Estimated by a model fitted to DFT

| Compound | Theory | Remark | Result |
|---|---|---|---|
| film of B(01-12) on cubic C(100) | estimated r²SCAN+rVV10 | - | work of interfacial separation 5.4 J/m2 |
| P4/mmm PdHg(110) on Fm-3m SrCl2(111) | estimated r²SCAN+rVV10 | this method failed a lab check: work of separation | work of interfacial separation 0.3 J/m2 |
| film of TaS2(0001) on LaLuO3(001) | estimated r²SCAN+rVV10 | this method failed a lab check: work of separation | work of interfacial separation 0.8 J/m2 |
| film of Ba3SnO(100) on LaSe(100) | estimated r²SCAN+rVV10 | - | work of interfacial separation 1 J/m2 |
| film of Ta(110) on Ta2Te3(20-1) | estimated r²SCAN+rVV10 | - | work of interfacial separation 1.5 J/m2 |
| film of Mg(0001) on CuAu(101) | estimated r²SCAN+rVV10 | - | work of interfacial separation 2.4 J/m2 |
| film of Cr2AlC(0001) on CrBr3(0001) | estimated r²SCAN+rVV10 | this method failed a lab check: work of separation | work of interfacial separation 0.4 J/m2 |
| P4132 Nb3Al2C(100) on Fm-3m InTe(100) | estimated r²SCAN+rVV10 | - | work of interfacial separation 1.8 J/m2 |
| Pm-3m TiRu(100) on C2/m Ga4GeO8(20-1) | estimated r²SCAN+rVV10 | this method failed a lab check: work of separation | work of interfacial separation 1.8 J/m2 |
| film of TiO2(100) (P4_2/mnm) on Ho2O2Se(01-11) | estimated r²SCAN+rVV10 | - | work of interfacial separation 0.9 J/m2 |
| film of ZrSi(010) on Ti2O(10-10) | estimated r²SCAN+rVV10 | - | work of interfacial separation 3.9 J/m2 |
| film of ZrB12(100) on ScB2(0001) | estimated r²SCAN+rVV10 | - | work of interfacial separation 4.3 J/m2 |
| film of CoSi2(110) on Mo3B2(100) | estimated r²SCAN+rVV10 | - | work of interfacial separation 4.2 J/m2 |
| film of Au(100) on K3Sb(10-11) | estimated r²SCAN+rVV10 | this method failed a lab check: work of separation | work of interfacial separation 1.2 J/m2 |
| film of TaRu(111) on Rb2CaH4(001) | estimated r²SCAN+rVV10 | this method failed a lab check: work of separation | work of interfacial separation 0.9 J/m2 |
| HfSi2(101) (C49 structure)–Na(110) interface | estimated r²SCAN+rVV10 | this method has passed no lab check, and failed one on pairs that react | work of separation (WoS) 1.1 J/m2 |
| film of cubic CdSe(110) on BP(100) | estimated r²SCAN+rVV10 | - | work of interfacial separation 1.2 J/m2 |
| film of Na(110) on La2O2S(0001) | estimated r²SCAN+rVV10 | this method failed a lab check: work of separation | work of interfacial separation 0.4 J/m2 |
| film of Ti2C(100) on Mo2N(001) | estimated r²SCAN+rVV10 | - | work of interfacial separation 5.2 J/m2 |
| film of K2SO4(100) on MgAl2C2(0001) | estimated r²SCAN+rVV10 | - | work of interfacial separation 0.5 J/m2 |
| film of BaAg5(0001) on Bi2Te3(0001) | estimated r²SCAN+rVV10 | this method failed a lab check: work of separation | work of interfacial separation 0.8 J/m2 |
| Zr-terminated SrZrO3(101) (orthorhombic perovskite structure)–Ce(111) interface | estimated r²SCAN+rVV10 | this method failed a lab check: a work of adhesion's change between two substrates | work of separation (WoS) 1.7 J/m2 |
| P4/nmm ZrSiSe(001) on Fm-3m SrF2(111) | estimated r²SCAN+rVV10 | this method failed a lab check: work of separation | work of interfacial separation 0.3 J/m2 |
| film of PrHg(110) on K2SO4(001) | estimated r²SCAN+rVV10 | this method failed a lab check: work of separation | work of interfacial separation 0.5 J/m2 |
| Ti(0001) on NiSi(111) (MnP structure) | estimated r²SCAN+rVV10 | this method has passed no lab check, and failed one on pairs that react | work of separation (WoS) 4.6 J/m2 |
| film of ZnF2(110) on BAs(110) | estimated r²SCAN+rVV10 | - | work of interfacial separation 0.7 J/m2 |
| film of Ru2Si(100) on Ti3SiC2(0001) | estimated r²SCAN+rVV10 | - | work of interfacial separation 5.5 J/m2 |
| P21 HfZrO4(001) [ferroelectric hafnia (100)] on R-3m Ge4As2Te7(0001) | estimated r²SCAN+rVV10 | - | work of interfacial separation 0.4 J/m2 |
| Pnma Ir2Si(100) on Fm-3m ScSe(100) | estimated r²SCAN+rVV10 | - | work of interfacial separation 3.3 J/m2 |
| film of SrRuO3(100) on Co2FeSi(110) | estimated r²SCAN+rVV10 | - | work of interfacial separation 3.4 J/m2 |
| Hf-terminated HfB2(0001) (aluminium diboride structure)–Ta(110) interface | estimated r²SCAN+rVV10 | this method has passed no lab check, and failed one on pairs that react | work of separation (WoS) 5 J/m2 |
| film of CrB(021) on KErTe2(11-20) | estimated r²SCAN+rVV10 | this method failed a lab check: work of separation | work of interfacial separation 1.7 J/m2 |